Estimates, from a fitted model

# ML-estimated volume per atom [Å³]; ML-estimated characteristic Debye temperature [kelvin]; ML-estimated highest Raman-active frequency [cm⁻¹]
orthorhombic B₇Sb₂H₉N₂ (#33): 12.53 273 3293
Mg₅B₃Cl₂O₉F₇: 12.27 466 1453
AuGe2: 19.24 238 217
LaAsI2O9: 15.22 281 880
FeNaPClO₄: 14.13 413 1093
N₂O₃Br: 16.68 176 1713
monoclinic PbIn₂MnO₇ (#14): 11.56 411 686
ZnH₆Br₂O₃: 13.06 242 3066
Ca3SiI2: 32.9 238 278
La0.1Y2.9SiNi0.5S7: 20.4 338 542
I-42m Ag2CoGeS4: 20.8 244 384
HoGe2Pt2: 18.00 195 251
NiTl₃Se₂: 25.2 122 194
trigonal AgCoTeO₆ (#163): 11.79 323 700
Gd₃Ge₃Au₇: 19.67 176 193
cubic Bi₅Hg₆Br₇ (#205): 31.2 106 165